Values estimated by a neural network.

compound; symmetry; system; method; remark; result
GaAs/Al0.1875Ga0.8125As0.9375Sb0.0625 on GaAs(110); -; -; ML-HSE06 with spin–orbit coupling; this method failed a lab check; valence band discontinuity ΔEv (positive if higher in the first layer) -0.02 eV
F1 I2 Li1 Te1; P6_3mc; -; ML-r²SCAN; -; electronic dielectric permittivity εel (r2SCAN meta-GGA) 7.25
monolayer BiOI on Sb(0001); -; -; ML-r2SCAN+rVV10; -; unrelaxed W_sep 0.23 J/m²
Sr0.5Pb0.5Zr0.5Sn0.5O3/YSc0.75In0.25O3 on Ba0.5Sr0.5Zr0.75Hf0.25O3(001); -; -; an ML model of a dielectric-dependent hybrid with spin–orbit coupling; this method failed a lab check; conduction band discontinuity ΔEc (positive if higher in the second layer) 1.34 eV
(Ti0.91Hf0.09)O2 glass; -; -; ML-r2SCAN+rVV10; a learned potential made the glass; per-atom formation energy -3.34 eV/atom
Ge1 Y1 Zn11; C2/m; (30-1) surface plane; ML-RPBE; -; RPBE ΔE_ads(*H) 0.03 eV
aluminum silicon yttrium oxide glass (Al0.46Si0.44Y0.1O1.72); -; -; an ML model of a learned potential; -; mass density 2.79 g cm⁻³
Sr-terminated SrZrO3(010) covered by Re(0001); -; -; ML-r2SCAN+rVV10 with HSE06 band edges; -; n-type Schottky barrier height 1.66 eV
Ba3V2Cr2Te3Ir2Se2; Cm; -; ML-r²SCAN; without LO-TO splitting; highest optical phonon frequency at Γ 298 cm⁻¹
La4 Te3 Zn1; I4/mmm; -; ML-r²SCAN; -; shear modulus μ 27.6 GPa
Ga-Mg-Sn-O glass (cation ratio Ga:Mg:Sn = 78:17:5); -; -; ML-r2SCAN+rVV10; a learned potential made the glass; mass density 5.03 g cm⁻³
junction between BaSn0.25Ti0.75O3 and YScO3 on BaSn0.25Ti0.75O3(001); -; -; an ML model of a dielectric-dependent hybrid with spin–orbit coupling; this method failed a lab check; conduction band discontinuity ΔEc (positive if higher in the second layer) 3.08 eV